Within ML-r2SCAN, PrYNi<sub>2</sub>Ir<sub>2</sub>O<sub>12</sub> (P-42m) is found to have a vibrational Helmholtz energy A<sub>vib</sub> at 200 K of 54.9 meV/atom.
MgB2O2(OH)4 (C2/c) was studied in ML-r2SCAN, where its vibrational Helmholtz energy A<sub>vib</sub> at 200 K equals 169.5 meV/atom.
CdPtTeO<sub>6</sub> (P-31c) was studied in ML-r2SCAN, where its vibrational Helmholtz energy A<sub>vib</sub> at 200 K equals 61.1 meV/atom.
Ca<sub>2</sub>AlTaO<sub>6</sub> (R-3m) was studied in ML-r2SCAN+rVV10, where its vibrational Helmholtz energy A<sub>vib</sub> at 200 K equals 58.5 meV/atom.
NaAlH<sub>3</sub>BP<sub>2</sub>O<sub>10</sub> (C2/c) was studied in ML-r2SCAN, where its vibrational Helmholtz energy A<sub>vib</sub> at 200 K equals 131.3 meV/atom.
Zr<sub>3</sub>SnO<sub>8</sub> (I-42m) was studied in ML-r2SCAN, where its vibrational Helmholtz energy A<sub>vib</sub> at 200 K equals 58.6 meV/atom.
Within ML-r2SCAN, GePa2O6 (Cc) is found to have a vibrational Helmholtz energy A<sub>vib</sub> at 200 K of 41.2 meV/atom.
Sn<sub>5</sub>Bi<sub>10</sub>Se<sub>15</sub>S<sub>6</sub> (P-3m1) was studied in ML-r2SCAN, where its vibrational Helmholtz energy A<sub>vib</sub> at 200 K equals -16.9 meV/atom.